ML estimates for real and hypothetical materials.

With ML-r2SCAN meta-GGA, we obtain for RuRhIrB in P2/m a volume-normalised absorption cross-section of a small spherical particle in water over 400–700 nm of 11.3 μm²/μm³.

With ML-r2SCAN meta-GGA, we obtain for Y3Ni2PtIn3 in P-62m a volume-normalised absorption cross-section of a small spherical particle in water over 400–700 nm of 15.6 μm²/μm³.

Calculations on MnRuRh2 in #123 with ML-r2SCAN meta-GGA yield a volume-normalised absorption cross-section of a small spherical particle in water over 400–700 nm of 7.89 μm²/μm³.

With ML-r2SCAN meta-GGA, we obtain for Zr5Zn6In5Ru4 in #81 a volume-normalised absorption cross-section of a small spherical particle in water over 400–700 nm of 10.9 μm²/μm³.

With ML-r2SCAN meta-GGA, we obtain for YPd2AgAl2 in #164 a volume-normalised absorption cross-section of a small spherical particle in water over 400–700 nm of 32.7 μm²/μm³.

Calculations on Sc2Cr2C3 in #63 with ML-r2SCAN meta-GGA yield a volume-normalised absorption cross-section of a small spherical particle in water over 400–700 nm of 14.5 μm²/μm³.

With ML-r2SCAN meta-GGA, we obtain for Sr2AuGeGa2 in #69 a volume-normalised absorption cross-section of a small spherical particle in water over 400–700 nm of 21.4 μm²/μm³.

Calculations on Fe5ZnB2 in #38 with ML-r2SCAN meta-GGA yield a volume-normalised absorption cross-section of a small spherical particle in water over 400–700 nm of 15.6 μm²/μm³.

With ML-r2SCAN meta-GGA, we obtain for TaNb3CoMo18Ru in #123 a volume-normalised absorption cross-section of a small spherical particle in water over 400–700 nm of 9.4 μm²/μm³.

Calculations on Sc4CuAg3 in #123 with ML-r2SCAN meta-GGA yield a volume-normalised absorption cross-section of a small spherical particle in water over 400–700 nm of 27.5 μm²/μm³.

With ML-r2SCAN meta-GGA, we obtain for Sb4MgZnAl2 in #166 a volume-normalised absorption cross-section of a small spherical particle in water over 400–700 nm of 9.8 μm²/μm³.

Calculations on Ni2PN4 in #121 with ML-r2SCAN meta-GGA yield a volume-normalised absorption cross-section of a small spherical particle in water over 400–700 nm of 19.0 μm²/μm³.

Calculations on SNi2Rh in #119 with ML-r2SCAN meta-GGA yield a volume-normalised absorption cross-section of a small spherical particle in water over 400–700 nm of 15.0 μm²/μm³.

Calculations on NaSc4S5 in #166 with ML-r2SCAN meta-GGA yield a volume-normalised absorption cross-section of a small spherical particle in water over 400–700 nm of 21.9 μm²/μm³.

With ML-r2SCAN meta-GGA, we obtain for La2Au3Pt4Ge in P-4m2 a volume-normalised absorption cross-section of a small spherical particle in water over 400–700 nm of 17.6 μm²/μm³.

With ML-r2SCAN+rVV10, we obtain for InSn5Se6 in #12 a volume-normalised absorption cross-section of a small spherical particle in water over 400–700 nm of 8.78 μm²/μm³.

With ML-r2SCAN meta-GGA, we obtain for Sc2Ti2Zn2CdPd5 in P-3m1 a volume-normalised absorption cross-section of a small spherical particle in water over 400–700 nm of 18.2 μm²/μm³.

Calculations on BaCu2Y2 in #139 with ML-r2SCAN meta-GGA yield a volume-normalised absorption cross-section of a small spherical particle in water over 400–700 nm of 29.4 μm²/μm³.

Calculations on Ti2Ni4N3 in #164 with ML-r2SCAN meta-GGA yield a volume-normalised absorption cross-section of a small spherical particle in water over 400–700 nm of 13.8 μm²/μm³.

With ML-r2SCAN meta-GGA, we obtain for La2Fe3AuSi4 in #115 a volume-normalised absorption cross-section of a small spherical particle in water over 400–700 nm of 15.7 μm²/μm³.

Calculations on SrVPd14Au6 in #139 with ML-r2SCAN meta-GGA yield a volume-normalised absorption cross-section of a small spherical particle in water over 400–700 nm of 17.0 μm²/μm³.

With ML-r2SCAN meta-GGA, we obtain for YNi2Sb in #11 a volume-normalised absorption cross-section of a small spherical particle in water over 400–700 nm of 19.1 μm²/μm³.

Calculations on SrPtSn2Si in #107 with ML-r2SCAN meta-GGA yield a volume-normalised absorption cross-section of a small spherical particle in water over 400–700 nm of 12.5 μm²/μm³.

With ML-r2SCAN meta-GGA, we obtain for BaMgIn2Sn in #107 a volume-normalised absorption cross-section of a small spherical particle in water over 400–700 nm of 12.2 μm²/μm³.

With ML-r2SCAN meta-GGA, we obtain for Cu29Be3Ge4 in #12 a volume-normalised absorption cross-section of a small spherical particle in water over 400–700 nm of 22.1 μm²/μm³.

Calculations on ScZr2GeO in #123 with ML-r2SCAN meta-GGA yield a volume-normalised absorption cross-section of a small spherical particle in water over 400–700 nm of 17.0 μm²/μm³.

Calculations on FeCoAl4 in #22 with ML-r2SCAN meta-GGA yield a volume-normalised absorption cross-section of a small spherical particle in water over 400–700 nm of 11.5 μm²/μm³.

Calculations on HfTaCo in #69 with ML-r2SCAN meta-GGA yield a volume-normalised absorption cross-section of a small spherical particle in water over 400–700 nm of 12.8 μm²/μm³.

Calculations on Ba6Re2ON6 in R-3 with ML-r2SCAN meta-GGA yield a volume-normalised absorption cross-section of a small spherical particle in water over 400–700 nm of 6.05 μm²/μm³.

With ML-r2SCAN meta-GGA, we obtain for La2Pd4RhSi3 in #115 a volume-normalised absorption cross-section of a small spherical particle in water over 400–700 nm of 22.6 μm²/μm³.

With ML-r2SCAN meta-GGA, we obtain for NdCr12 in #119 a volume-normalised absorption cross-section of a small spherical particle in water over 400–700 nm of 10.6 μm²/μm³.

With ML-r2SCAN meta-GGA, we obtain for YPdAs in #62 a volume-normalised absorption cross-section of a small spherical particle in water over 400–700 nm of 10.6 μm²/μm³.